Source of all values: a machine-learned model estimating the named method's output, not calculations or measurements. Some random noise has been added.

[ML-predicted HSE06] The E_bind (neutral pair from neutral constituents, energy released on pairing) for Ni on Zn's site next to Si on Te's site in ZnTe (F-43m) is 1.8 eV.
Turning to the Cr(110)/baddeleyite-structured ZrO2(111) boundary decorated with 4.0 atoms/nm² of zirconium (remark: not checked against measurements), the ML-predicted r2SCAN relaxed separation work amounts to about 1.2 J m⁻².
The relaxed adhesion energy (work per area to split the interface, minimized over which surface keeps the impurity) that ML-predicted r²SCAN+rVV10 assigns to the Ag(111)/RuO2(110) junction incorporating 1.2e15 atoms/cm² of oxygen (remark: this method has passed no lab check, and failed one on pairs that react) is 1.8 J m⁻².
The ML-predicted HSE06 value of the complex binding energy (neutral defects, energy released on pairing) for interstitial Al next to interstitial Zn in rutile TiO2 (P42/mnm) is about -0.7 eV.
Q: What is the ML-predicted HSE06 E_bind (energy released on pairing) for neutral defects for H on Si's site next to W on Si's site in diamond cubic Si (Fd-3m)? A: about 2.2 eV.
ML-predicted r²SCAN+rVV10 work of separation (relaxed, with the impurity staying on whichever surface gives the lower energy) for the interface between NiAl(110) and VC(001) containing 1.3e15 atoms/cm² of chlorine (remark: this method has passed no lab check, and failed one on pairs that react): about 0.4 J m⁻².
The relaxed work of adhesion obtained with ML-predicted r2SCAN for Ni(111) on Y2SiO5(-111) with magnesium at a dose of 1.1e15 cm^-2 where the two meet (remark: not checked against measurements) is about 1.1 J m⁻².
The ML-predicted HSE06 association energy for neutral pair from neutral constituents (energy cost of separating the pair) for the H(O)-Nbᵢ associate in tetragonal SnO is about 0.7 eV.
The value we adopt for the ML-predicted r2SCAN segregation energy (dopant energy at the best interface site minus that inside the semiconductor) of an extra chlorine atom between lattice sites where Er3Si5 (AlB2 type with ordered vacancies) meets Ge(001) (remark: an idealized interface) is -3.4 eV.
Within the ML-predicted HSE06 approximation, the complex binding energy (neutral defects, positive = bound) for interstitial Cu next to interstitial Li in Si2N2O (Cmc21) takes the value about 1.2 eV.
